Estimates for ideal, clean interfaces

When a film of Nb3B2 (100) on RbAlF4 (100) is calculated with ML-r²SCAN+rVV10 (remark: this method failed a lab check: work of separation), the interfacial work of separation is 1.01 J/m^2.
We ran ML-r²SCAN+rVV10 on a film of Ir (110) on ZrB2 (10-11) and found that its interfacial work of separation is 5.06 J/m^2.
We ran ML-r²SCAN+rVV10 on a film of Co2MnSn (100) on TiB (101) and found that its interfacial work of separation is 5.03 J/m^2.
We ran ML-r²SCAN+rVV10 on a film of FePd (101) on TmMg (100) and found that its interfacial work of separation is 3.2 J/m^2.
We ran ML-r²SCAN+rVV10 on a film of ThIr5 (11-21) on Na3Sb (0001) (remark: this method failed a lab check: work of separation) and found that its interfacial work of separation is 1.68 J/m^2.
We ran ML-r²SCAN+rVV10 on a film of TaB2 (0001) on hexagonal CdS (10-10) (remark: this method failed a lab check: work of separation) and found that its interfacial work of separation is 2.2 J/m^2.
When a film of Pd3B (001) on InPO4 (001) is calculated with ML-r²SCAN+rVV10 (remark: this method failed a lab check: work of separation), the interfacial work of separation is 1.91 J/m^2.
We ran ML-r²SCAN+rVV10 on a film of Pd7Se2 (001) on NdAlO3 (01-12) (remark: this method failed a lab check: work of separation) and found that its interfacial work of separation is 1.84 J/m^2.